Surrogate-model predictions

According to ML-HSE06, the first-neighbour pair formed by an extra F atom between lattice sites and N at an interstitial site in C (Fd-3m) (remark: shallow levels aren't counted) has a position of the -1/-2 level above the VBM of 4.3 eV.
According to surrogate HSE06, the nearest-neighbour pair of interstitial Co and a single Na atom replacing Ga in crystalline InGaZnO4, with Ga and Zn ordered in rows (remark: shallow levels aren't counted) has a (+2/+1) level measured from the valence band maximum of 0.05 eV.
According to estimated HSE06, the B_Si-N_i complex in diamond cubic Si (Fd-3m) has a charge-neutral pair binding energy of 1.73 eV.
At the estimated HSE06 level, a nearest-neighbor pair of a Be atom occupying an Al site and substitutional Ba on the Al sublattice in α-Al2O3 shows an energy lowering upon pairing, Ba_Al(0) + Be_Al(0) → Ba_Al–Be_Al(0) of 1.79 eV.
At the ML-HSE06 level, the nearest-neighbour configuration of interstitial F and a vacant Si site in 3C-SiC shows a Fermi-level-dependent binding energy at the valence band's top of 3.14 eV.
At the ML-predicted HSE06 level, P occupying one O site with one Mg atom in place of a host Si atom as its nearest neighbour in orthorhombic Si2N2O (remark: shallow levels aren't counted) shows a +3/+1 thermodynamic level below the CBM of 5.16 eV.
According to ML-estimated HSE06, Na on Ga's site next to Sr on Ga's site in β-Ga2O3 has a defect-pair binding energy for Na_Ga(0) + Sr_Ga(0) → Na_Ga–Sr_Ga(0) of 1.19 eV.
At the surrogate HSE06 level, interstitial Be next to interstitial H in bixbyite In2O3 shows a binding energy associated with Be_i(+2) + H_i(+1) → Be_i–H_i(+3) of -0.59 eV.
At the ML-HSE06 level, Nb on the Hf sublattice and In substituting for Hf side by side in polar orthorhombic HfO2 (Pca21) (remark: shallow levels aren't counted) shows a ε(-2/-3) above the valence band maximum of 5.73 eV.
According to ML-estimated HSE06, interstitial Fe next to interstitial K in bulk 2H-MoS2 (remark: shallow levels aren't counted) has an energy of the +3/+2 transition above the valence band top of 0.09 eV.
At the ML-predicted HSE06 level, a nearest-neighbor pair of La replacing a Ga atom and Be substituting for Ga in wurtzite GaN (P63mc) (remark: shallow levels aren't counted) shows a 0/-1 charge-state transition energy above the VBM of 0.91 eV.
According to surrogate HSE06, the In-on-Sn substitution immediately neighbouring the Be-on-Sn substitution in cassiterite (SnO2) (remark: shallow levels aren't counted) has a transition level above valence band (0/-1) of 1 eV.
According to ML-estimated HSE06, a complex of a Cl atom occupying a Se site and an extra, interstitial Co atom in 2H-WSe2 (P63/mmc) has a pair binding energy for a Fermi level at the valence band's top of -0.37 eV.
According to surrogate HSE06, the nearest-neighbour configuration of a single Sn atom replacing W and Ti substituting for W in 2H-WS2 (remark: shallow levels aren't counted) has a thermodynamic -2/-3 level above the valence band of 1.22 eV.
According to ML-estimated HSE06, a single Si atom replacing B adjacent to one In atom in place of a host B atom in bulk hexagonal BN has a binding energy (positive if they attract) (In_B(0) + Si_B(+1) → In_B–Si_B(+1)) of 0.25 eV.
At the surrogate HSE06 level, the nearest-neighbour configuration of a vacancy left by a missing As atom and the Na-on-Ga substitution in zinc-blende GaAs (remark: shallow levels aren't counted) shows a +1/-1 transition level relative to the CBM (downward) of 0.88 eV.
At the ML-estimated HSE06 level, sulfur replacing an oxygen atom next to selenium in place of one oxygen atom in rhombohedral LaAlO3 shows a E_B (neutral) of 0.26 eV.
According to ML-predicted HSE06, the Al_Si-K_Si complex in α-quartz SiO2 (remark: shallow levels aren't counted) has a -1/-2 charge-state transition energy above the VBM of 2.76 eV.
According to estimated r2SCAN, Ar(i) in charge state 0 in ZnO (P63mc) (wurtzite) has a migration enthalpy of 0.68 eV.
According to ML-HSE06, Mg on Zn's site next to a vacancy of Zn in ZnTe (F-43m) (remark: shallow levels aren't counted) has a -1/-2 level relative to the VBM of 0.53 eV.
According to ML-HSE06, a platinum atom occupying a germanium site next to a lithium interstitial in diamond-cubic Ge (remark: shallow levels aren't counted) has a (+1/0) level measured from the valence band maximum of 0.19 eV.
At the ML-predicted r2SCAN level, the 0 state of B interstitial in GeO2 (P3121) (α-quartz) shows a migration energy of 1.97 eV.
According to estimated HSE06, the Mg-on-Be substitution as a nearest neighbour of one O atom in an interstitial position in wurtzite BeO (P63mc) (remark: shallow levels aren't counted) has a transition level below conduction band (+1/0) of 8.35 eV.
According to surrogate HSE06, the Hf_Si-Sn_Si pair in β-Si3N4 has a binding energy (positive if they attract) (Hf_Si(0) + Sn_Si(-2) → Hf_Si–Sn_Si(-2)) of 0.48 eV.